A fitted model's guesses.

ML-r2SCAN+rVV10 predicts that K and Zn on each other's sites in K4ZnBi2 in R-3m (charge: 0) has an energy to exchange two nearby atoms of 1.64 eV.

ML-r2SCAN predicts that Mo and Zr on each other's sites in ZrMo3N4 in Pm-3m (charge: 0) has an energy to exchange two nearby atoms of -0.45 eV.

ML-r2SCAN gives the Be_N + N_Be antisite pair in BeSiN₂ (beryllium silicon nitride) in P3m1 (charge: 0) an energy to exchange two nearby atoms of 8.69 eV.

ML-r2SCAN gives the Ga_Hf + Hf_Ga antisite pair in Ga₂Hf in I4₁/amd (charge: 0) an energy to exchange two nearby atoms of 2.45 eV.

ML-r2SCAN predicts that the Au_P + P_Au antisite pair in AuP₃Zr₅ in P6₃/mcm (charge: 0) has an energy to exchange two nearby atoms of 1.56 eV.

ML-r2SCAN+rVV10 gives the H_P + P_H antisite pair in C₆H₁₂N₂O₆P₂Zn₂ in P2₁/c (charge: 0) an energy to exchange two nearby atoms of 5.72 eV.

ML-r2SCAN predicts that the Pb_Y + Y_Pb antisite pair in PbSc₂Y₂ in P4/mbm (charge: 0) has an energy to exchange two nearby atoms of 1.91 eV.

ML-r2SCAN predicts that the Pt_Ni + Ni_Pt antisite pair in Ni₈Pt₁₅Sr in P-1 (charge: 0) has an energy to exchange two nearby atoms of 0.01 eV.

ML-r2SCAN predicts that the Cd_Pd + Pd_Cd antisite pair in Cd₂InPd₂Pt in Pmc2₁ (charge: 0) has an energy to exchange two nearby atoms of 0.44 eV.

ML-r2SCAN predicts that the Cu_In + In_Cu antisite pair in Ba₂Cu₄InV in P6/mmm (charge: 0) has an energy to exchange two nearby atoms of 0.55 eV.

ML-r2SCAN+rVV10 predicts that the Au_Sb + Sb_Au antisite pair in AuSbY in P6₃/mmc (charge: 0) has an energy to exchange two nearby atoms of 2.23 eV.

ML-r2SCAN gives the Ga_Zn + Zn_Ga antisite pair in GaNi₄SnZn₂ in Fm-3m (charge: 0) an energy to exchange two nearby atoms of 0.04 eV.